formula  symmetry  theory  highest plasma frequency [eV]
Hf2IrGe  P2_1/m  ML-r2SCAN  4.40
Ta2In12Pt18W3N5  I-4m2  ML-r2SCAN  3.23
TaRh2Au  P4/mmm  ML-r2SCAN  2.91
HoNiMo4  Cmcm  ML-r2SCAN  4.73
Ag3Te4  R-3m  ML-r²SCAN+rVV10  5.90
Mg2TiNbN4  P2/m  ML-r2SCAN  4.64
Zr5Pd3Au3S5  P-3  ML-r2SCAN  2.51
V4ZnAlPd2  C2/m  ML-r2SCAN  3.70